Approximate values: calculated results with some random noise added.

Approximate HSE06 puts the energy of segregation from the germanium interior to the interface for Bi substituting for Ge or Si at the interface between Si₀.₅Ge₀.₅ and the Ge(001) substrate (at a coverage of 1.55 × 10¹⁴ atoms cm⁻²) (remark: the alloy is an ordered stand-in) at about -0.09 eV.
For Si₀.₇₅Ge₀.₂₅ on (001) Si with Tl substitution for either Ge or Si at the interface (at a coverage of 1.69 × 10¹⁴ atoms cm⁻²) (remark: the alloy is an ordered stand-in), the impurity segregation energy (interface minus bulk Si₀.₇₅Ge₀.₂₅) at the approximate HSE06 level of theory is about 0.1 eV.
For the Bi-on-As substitutional defect at the interface of Al₀.₅Ga₀.₅As on (001)-oriented GaAs (at a coverage of 0.78 × 10¹⁴ atoms cm⁻²), the impurity segregation energy (interface minus bulk GaAs) at the approximate r2SCAN level of theory is -0.1 eV.
In the approximate HSE06 description of interstitial bromine at the interface of Si₀.₅Ge₀.₅ grown on (001)-oriented germanium (at a coverage of 1.55 × 10¹⁴ atoms cm⁻²) (remark: the alloy is an ordered stand-in), the energy of segregation from the germanium interior to the interface is -0.1 eV.
System: interstitial Li at the Si/Si₀.₇₅Ge₀.₂₅(001) interface (at a coverage of 1.66 × 10¹⁴ atoms cm⁻²) (remark: the alloy is an ordered stand-in); functional: approximate HSE06; energy of segregation from the silicon interior to the interface: about -0.06 eV.
Next is interstitial bromine at the interface of Si₀.₅Ge₀.₅ grown on (001)-oriented germanium (at a coverage of 1.55 × 10¹⁴ atoms cm⁻²) (remark: the alloy is an ordered stand-in), where approximate r2SCAN puts the impurity segregation energy (interface minus bulk Si₀.₅Ge₀.₅) at -0.03 eV.
When As substituting for Ge or Si at the interface between Si₀.₅Ge₀.₅ and the Ge(001) substrate (at a coverage of 1.55 × 10¹⁴ atoms cm⁻²) (remark: the alloy is an ordered stand-in) is treated with approximate HSE06, the energy of segregation from the germanium interior to the interface is about -0.15 eV.
Going by approximate r2SCAN, the impurity segregation energy (interface minus bulk In₀.₅Al₀.₅As) for Ge replacing Al, Ga or In at the interface of In₀.₅Al₀.₅As grown on (001) In₀.₅Ga₀.₅As (at a coverage of 0.72 × 10¹⁴ atoms cm⁻²) should be about -0.09 eV.
The approximate r2SCAN result for the impurity segregation energy (interface minus bulk GaAs) of Te replacing As or P at the interface of In₀.₅Ga₀.₅P grown on GaAs(001) (at a coverage of 1.56 × 10¹⁴ atoms cm⁻²) is 0.10 eV.
Within the approximate HSE06 approximation, the impurity segregation energy (interface minus bulk AlAs) for interstitial H at the AlAs/GaAs(001) interface (at a coverage of 1.56 × 10¹⁴ atoms cm⁻²) (remark: a nearly equal site gives another shift) takes the value 0.03 eV.
The approximate r2SCAN result for the impurity segregation energy (interface minus bulk AlAs) of Mg replacing Al or Ga at the interface of AlAs grown on GaAs(001) (at a coverage of 0.78 × 10¹⁴ atoms cm⁻²) is -0.16 eV.
Going by approximate HSE06, the energy of segregation from the germanium interior to the interface for indium substituted for germanium or silicon at the interface of Ge grown on Si(111) (at a coverage of 1.95 × 10¹⁴ atoms cm⁻²) should be about 0.1 eV.
